Surrogate-model predictions

When interstitial tantalum (Ta$_{i}$) diffusion in aluminum(III) oxide [C2/m] (θ-phase, neutral) is calculated with estimated DFT-HSE06, the migration barrier is 0.6 eV.
We ran estimated DFT-HSE06 on a carbon–sodium defect pair (C$_{N}$–Na$_{Al}$) in aluminium nitride and found that its binding energy (positive if they attract) (Fermi level at mid-gap) is -0.42 eV.
When a tantalum–tellurium defect pair (Ta$_{Hf}$–Te$_{O}$) in monoclinic hafnium(IV) oxide [P2$_{1}$/c] is calculated with ML-estimated DFT-HSE06 (remark: shallow levels aren't counted), the transition level below conduction band (+3/+1) is 3.96 eV.
When a silicon–potassium defect pair (Si$_{N}$–K$_{i}$) in gallium mononitride is calculated with ML-predicted DFT-HSE06, the binding energy (positive if they attract) (Si_N(+1) + K_i(+1) → Si_N–K_i(+2)) is -0.02 eV.
We ran ML-DFT-r2SCAN on interstitial lutetium (Lu$_{i}$) diffusion in carborundum [F$\bar{4}$3m] (3C, +3 charge state) and found that its migration barrier is 2.8 eV.
We ran ML-estimated DFT-r2SCAN on interstitial bromine (Br$_{i}$) diffusion in tin(II) oxide [P4/nmm] (tetragonal, +1 charge state) and found that its migration barrier is 0.77 eV.
We ran surrogate DFT-HSE06 on a gallium–phosphorus defect pair (Ga$_{Si}$–P$_{O}$) in alpha-quartz silicon(IV) oxide (remark: shallow levels aren't counted) and found that its transition level above valence band (+4/+2) is 0.94 eV.
When a calcium–tin defect pair (Ca$_{In}$–Sn$_{In}$) in bixbyite diindium trioxide is calculated with ML-predicted DFT-HSE06, the binding energy (positive if they attract) (Ca_In(0) + Sn_In(+1) → Ca_In–Sn_In(+1)) is 0.22 eV.
We ran ML-estimated DFT-HSE06 on Ag on Ga's site next to Ge on Ga's site in CuAu-I ordered InGaAs2 [P-4m2] (an ordered alloy) and found that its binding energy (positive if they attract) (between neutral defects) is 0.83 eV.
When a niobium–sulfur defect pair (Nb$_{Ga}$–S$_{O}$) in beta-gallium sesquioxide is calculated with ML-DFT-HSE06 (remark: shallow levels aren't counted), the transition level above valence band (+2/+1) is 2.71 eV.
When B on N's site next to Zr on B's site in h-BN [P63/mmc] is calculated with ML-estimated DFT-HSE06 (remark: shallow levels aren't counted), the transition level above valence band (+3/+1) is 0.4 eV.
When an aluminum–barium defect pair (Al$_{Ga}$–Ba$_{Ga}$) in gallium monoarsenide is calculated with ML-DFT-HSE06 (remark: shallow levels aren't counted), the transition level above valence band (+1/0) is 0.22 eV.
When a palladium–lithium defect pair (Pd$_{Si}$–Li$_{i}$) in elemental silicon is calculated with surrogate DFT-HSE06 (remark: shallow levels aren't counted), the transition level above valence band (+1/0) is 0.49 eV.
When a potassium–phosphorus defect pair (K$_{C}$–P$_{C}$) in carbon [Fd$\bar{3}$m] is calculated with surrogate DFT-HSE06, the binding energy (positive if they attract) (between neutral defects) is 5.32 eV.